Estimated by a model fitted to DFT

| Crystal | Method | Ideal work of separation [J/m2] |
|---|---|---|
| cubic TmAu (110) with an A15 Nb3Te (110) overlayer | estimated r2SCAN+rVV10 | 3 |